# ML estimates (not first-principles results)

crystal & space group & system & theory & result \\
\hline
barium cobalt fluoride BaCoF$_{6}$ & R$\bar{3}$ & - & ML-r2SCAN meta-GGA & density-of-states mass of conduction electrons 18.3 m₀ \\
GaIn4Sb5 & Imm2 & at 300 K & ML-r2SCAN+rVV10 & C$_{V}$ 1.19 MJ/(m³ K) \\
Mo-Fe-Ga compound Mo$_{2}$Fe$_{3}$Ga & C222 & - & ML-r2SCAN meta-GGA & interband ε$_{2}$ at 1.25 eV 41.8 \\
manganese(II) arsenate & P$\bar{4}$3m & - & ML-r2SCAN meta-GGA & energy separation to the next conduction band of the same spin 1.66 eV \\